These calculated values have been blurred a little, so none is exact.

With approximate HSE06 with spin–orbit coupling, the CBM of the second layer relative to the first layer for AlSb/AlAs0.25Sb0.75 on InAs(001) is -0.04 eV.
[approximate r2SCAN+rVV10 with HSE06 band edges] The VBM of the film relative to the substrate for cubic CdSe(110) on top of cubic GaN(110) is about 0.5 eV.
In approximate PBE0, the transition level ε(0/2-) measured from the VBM associated with Ca on Hf's site next to Ti on Hf's site in monoclinic HfO2 (P21/c) (remark: the host may rearrange around Ca_Hf–Ti_Hf(0)) is 1.80 eV.
Next is Si1−xGex (x = 0.875)/Ge on Ge(001), where approximate HSE06 with spin–orbit coupling puts the CBM of the second layer relative to the first layer at -0.02 eV.
With approximate DFT (r2SCAN), the E_mig for 3D diffusion for W-vacancy-assisted migration of W-site Mn in bcc W (Im-3m, cubic) is 2.2 eV.
In the approximate DFT (r2SCAN) description of crystalline NbZr on amorphous Al2O3 (remark: a learned potential made the glass), the work of separation with slabs frozen at the interface geometry is 4.3 J/m².
As for interstitial Na (Na_i) diffusion in fluorite-type CaF2 (Fm-3m, cubic, charge state +1), the E_mig for 3D diffusion with approximate DFT (r2SCAN) comes out at 2.4 eV.
In this work, the E_bind (positive = bound) for (C_O–C_O)^{2+} formed from C_O^{0} + C_O^{2+} for C substituting for O neighboring C substituting for O in monoclinic Ga2O3 (remark: the host may rearrange around C_O(+2)) at the approximate PBE0 level is 3.70 eV.
With exchange and correlation described by approximate r2SCAN+rVV10, the unrelaxed interfacial cleavage energy for the NiSi2(111)/ML h-BN junction is 0.8 J/m².
The approximate DFT (r2SCAN) data give the barrier to migration in the [0 0 1] direction for interstitial La (La_i) diffusion in orthorhombic Si2N2O (Cmc21, orthorhombic, charge state +3) as 2.0 eV.
The approximate hybrid DFT (HSE06) result for the metastable transition level ε(0/-) measured from the VBM of C substituting for O neighboring Ga substituting for Zr in m-ZrO2 is 3.79 eV.
Applied to As substituting for N neighboring B substituting for Ga in alpha-GaN (remark: As_N–B_Ga(+4) may not be converged), approximate hybrid DFT (HSE06) gives the metastable transition level ε(4+/3+) measured down from the CBM as 2.15 eV.
With exchange and correlation described by approximate DFT (r2SCAN), the E_mig for 3D diffusion for interstitial Mn (Mn_i) diffusion in 3C-SiC (F-43m, cubic, charge state +1) (remark: At the highest saddle the closed shell isn't the lowest electronic state; If the spin changes on the way, to 4 unpaired electrons, the barrier in r2SCAN could be as low as 2.45 eV; If the spin changes on the way, to 4 unpaired electrons, the barrier in HSE06 could be as low as 2.24 eV; If the spin changes on the way, to 2 unpaired electrons, the barrier in r2SCAN in the smaller cell could be as low as 3.25 eV) is 3.38 eV.
The approximate r2SCAN+rVV10 with HSE06 band edges functional places the VBM of the film relative to the substrate for trigonal La2O3(0001) on top of rhombohedral RbLaSe2(0001) at -3.76 eV.
With approximate DFT (r2SCAN), the energy of segregation from the germanium interior to the interface for substitutional B on Ge or Si sites at the Ge/Si0.25Ge0.75(001) interface (0.79 x 10^14 cm^-2) (remark: the alloy is an ordered stand-in) is about 0.05 eV.
As for N substituting for O neighboring Y substituting for Ti in anatase TiO2 (I41/amd, tetragonal), the metastable transition level ε(2+/+) measured down from the CBM with approximate hybrid DFT (HSE06) comes out at about 1.9 eV.
The approximate DFT (r2SCAN) data give the energy of the highest-lying transition state in which the impurity atom moves for Mg-vacancy-assisted migration of Mg-site Sn in rock salt MgO (Fm-3m, cubic, charge state 0) as 3.3 eV.
Within the approximate hybrid DFT (HSE06) approximation, the energy difference (Si site in the 3rd atomic plane of Si0.75Ge0.25 minus main interface site) for Zn in place of Ge or Si at the interface of Si on Si0.75Ge0.25(001) (1.66×10¹⁴ per cm²) (remark: the alloy is an ordered stand-in) takes the value -0.02 eV.
